C₆Li₆CdN₄O₄ (P1̄) | ML-r2SCAN+rVV10 | hole mass: 6.2 m_e
ZnMnTeSe (R3m) | ML-r2SCAN+rVV10 | mean linear thermal expansion at 300 K: 6.0 ppm/K